Values estimated by a neural network for possibly hypothetical materials (not simulated directly).

Q: What does ML-DFT (r2SCAN) give for melt-quenched amorphous Ge0.8Ti0.2O2 (remark: a learned potential made the glass)?
A: The estimated bandgap with tail states is 3.61 eV.

Q: What does ML-r2SCAN+D3 give for melt-quenched amorphous Si0.14As0.13Te0.12S0.61 (remark: a learned potential made the glass)?
A: The estimated electronic gap not counting tail states is 1.91 eV.

Task: estimate the ML-hybrid DFT (HSE06) result for amorphous Te82Ta13Ti5 oxide (remark: a learned potential made the glass).
Answer: estimated bandgap with tail states 3.39 eV

Q: What does ML-hybrid DFT (HSE06) give for melt-quenched amorphous As0.12Te0.88 (remark: a learned potential made the glass)?
A: The estimated electronic gap not counting tail states is 1.13 eV.

Task: estimate the ML-r2SCAN+D3 result for melt-quenched amorphous Ge0.15Si0.1Se0.75 (remark: a learned potential made the glass).
Answer: estimated electronic gap not counting tail states 1.84 eV

Task: estimate the ML-hybrid DFT (HSE06) result for amorphous Si93La7 oxide (remark: a learned potential made the glass).
Answer: estimated bandgap with tail states 6.16 eV

Q: What does ML-r2SCAN+D3 give for melt-quenched amorphous As0.32Sb0.09Te0.45Se0.08S0.06 (remark: a learned potential made the glass)?
A: The estimated electronic gap not counting tail states is 1.11 eV.

Task: estimate the ML-hybrid DFT (HSE06) result for melt-quenched amorphous As0.21Te0.72Se0.07 (remark: a learned potential made the glass).
Answer: estimated electronic gap not counting tail states 1.25 eV

Task: estimate the ML-DFT (r2SCAN) result for melt-quenched amorphous La0.55Sr0.28Si0.17O1.445 (remark: a learned potential made the glass).
Answer: estimated bandgap with tail states 3.82 eV

Q: What does ML-hybrid DFT (HSE06) give for melt-quenched amorphous Sr0.7Ge0.3O1.3 (remark: a learned potential made the glass)?
A: The estimated bandgap with tail states is 4.37 eV.

Q: What does ML-hybrid DFT (HSE06) give for melt-quenched amorphous Si0.46Al0.45Ta0.09O1.82 (remark: a learned potential made the glass)?
A: The estimated bandgap with tail states is 5.31 eV.

Task: estimate the ML-hybrid DFT (HSE06) result for amorphous Sb69Sr31 oxide (remark: a learned potential made the glass).
Answer: estimated bandgap with tail states 3.79 eV